Rough figures, taken from calculations and perturbed at random

Within approximate HSE06, the In_Ga-S_N complex in wurtzite GaN is found to have a complex binding energy for total charge +1 of -0.35 eV.
Within approximate HSE06, a complex of N in place of one C atom and P on the Si site in 4H-SiC (space group P63mc) is found to have a binding energy (positive if they attract) (N_C(+1) + P_Si(+1) → N_C–P_Si(+2)) of -1.35 eV.
An O_N substitution next to a vacant N site in w-AlN was studied in approximate HSE06, where its binding energy (positive if they attract) (O_N(+1) + v_N(-1) → O_N–v_N(0)) equals 0.78 eV.
A nearest-neighbor pair of an extra, interstitial O atom and Nb substituting for Hf in baddeleyite-type HfO2 was studied in approximate HSE06 (remark: Nb_Hf–O_i(+1) is lower with its parts further apart), where its binding energy associated with Nb_Hf(+1) + O_i(0) → Nb_Hf–O_i(+1) equals -0.15 eV.